Estimates, from a fitted model

Columns: ML-estimated electrical resistivity ρ [μΩ-cm]; ML-estimated volume per atom [Å³]; ML-estimated enthalpy of formation from the elements [eV/atom]; ML-estimated highest Raman-active frequency [wavenumbers]; ML-estimated melting point [kelvin]
RhHoPrAs₃: 130 20.8 -1.17 239 1800
Mn₃Ga₄: 141 14.73 -0.20 258 1100
Pb₂Ti₃: 200 20.1 -0.26 270 1600
Co₂YB₂C: 42.9 10.87 -0.49 1079 1900
Pd₂Sc₄O: 119 17.02 -1.51 436 1700
GeCMo₂: 38.9 12.93 -0.16 607 2000
Rh₃Al₅Er: 31.2 15.76 -0.89 409 1800
Sr3PbN: 473 28.7 -0.79 268 1500
Re₂Ti₄C: 108 14.17 -0.56 627 2200
Hf₂Al₀.₂₅Pb₀.₇₅C: 37.6 17.29 -0.77 606 2400
Ti₀.₈SbMo₀.₂: 105 20.5 -0.51 276 1600
Ru₈Ag₉Gd₂₆ (#127): 114 25.3 -0.29 166 1100
Ga₄Co₉Gd: 87 13.08 -0.29 317 1500
YSi₃Pt: 46.6 17.33 -0.81 405 1700
AlGePt₅: 46.5 14.98 -0.60 294 1600
Ni₂CeP₄: 140 15.87 -0.85 419 1500
Eu₃Ca₈: 28.2 44.8 -0.06 148 1000
LaReSi3: 76 18.28 -0.58 440 1800
Co₉ErSi₄ (#140): 114 12.26 -0.48 437 1700
Mn₄YbAs₂: 381 16.55 -0.54 297 1400
NbC₀.₄₈₂Si₀.₄₈₂: 35.9 13.64 -0.62 634 2400
MgLaLi₃Ge₄: 64 19.14 -0.52 371 1300
Pt₂PrB₂Si (#139): 104 14.53 -0.78 799 2000
Pd₃PrGe: 83 17.91 -0.85 247 1400
CuY₃Se: 122 24.8 -0.93 202 1500
CrLaTeP: 753 23.7 -1.18 328 1600
TaSiSb (#129): 54 18.12 -0.41 384 1900
Ho2MgCo6Si5: 32.7 14.05 -0.64 451 1800
CuZr₅Sb₃ (#193): 97 20.7 -0.80 268 2100
ZrHg₀.₉₅Ca₀.₀₅: 48.0 21.1 -0.31 187 1500
La₁.₉Tm₀.₁C₂.₅₆₆: 257 18.39 -0.37 1072 1900
CoAl₅Lu: 16.6 16.81 -0.45 374 1600